Predictions of a model fitted to DFT for possibly hypothetical materials (not calculations):

ML-DFT (r2SCAN) predicts that Ca5Zn20Cu4Pd15 (space group Cc) has a total DOS at the Fermi energy calculated with SOC of 0.32 per eV per atom.